formula & space group & case & method & remark & result \\
\hline
Y$_{16}$Zr$_{15}$SnO$_{56}$ & R-3m & - & ML-r2SCANh & - & ΔH$_{f}$ -3.75 eV per atom \\
YAlO$_{3}$ & P6$_{3}$/mmc & O vacancy defect ($\mathrm{v_{O}}$) & ML-HSE06 hybrid DFT & further charges may be stable & trap level E$_{t}$ − E$_{v}$ (+/0) 3.99 eV \\
GaP/GaAs$_{0.4375}$P$_{0.5625}$ interface, coherently strained to (001)-oriented GaAs & - & - & ML-HSE06+SOC & this method failed a lab check & valence band offset of GaP with respect to GaAs$_{0.4375}$P$_{0.5625}$ -0.12 eV \\
P63/mmc AuSn(10-11) on I-4 Cu2ZnSnS4(001) & - & - & ML-r2SCAN+rVV10 & this method failed a lab check & work of interfacial separation 1.21 J m⁻² \\
Na$_{2}$ZnSn$_{2}$Se$_{6}$ & Fdd2 & - & ML-r2SCAN and r2SCAN+rVV10 & - & static dielectric constant 9.2 \\
film of a-Ta$_{0.8}$Ge$_{0.2}$O$_{2.4}$ on Ga$_{2}$AsP & - & - & ML-r2SCAN with hybrid band edges & a learned potential made the glass; this method failed a lab check & conduction-edge offset (Ta$_{0.8}$Ge$_{0.2}$O$_{2.4}$ relative to Ga$_{2}$AsP) 0.85 eV \\
NbV$_{3}$Ru$_{4}$Se$_{12}$S$_{4}$ & I-4 & - & ML-r2SCAN meta-GGA & - & estimated energy band gap 0.11 eV \\
Rb$_{2}$PdP$_{2}$ & Cmcm & - & ML-r2SCAN+rVV10 & - & conduction-band effective mass 1.11 mₑ \\
InAs$_{0.875}$Sb$_{0.125}$/GaAs interface, coherently strained to (001)-oriented Si & - & - & ML-HSE06+SOC & this method failed a lab check & conduction band offset of GaAs with respect to InAs$_{0.875}$Sb$_{0.125}$ 0.65 eV \\
AlAu3O6 & C2/m & at 300 K & ML-r2SCAN+U & - & isotopically pure κ$_{ph}$ 22.2 W m⁻¹ K⁻¹ \\
amorphous Zr84Nb16 oxide & - & - & ML-r2SCAN meta-GGA & a learned potential made the glass & total dielectric constant (electronic + ionic) 24.4 \\
HfAl$_{3}$ deposited on Ga$_{2}$AsSb(001) & - & - & ML-r2SCAN with HSE06 band edges & this method failed a lab check & n-type Schottky barrier height 0.02 eV \\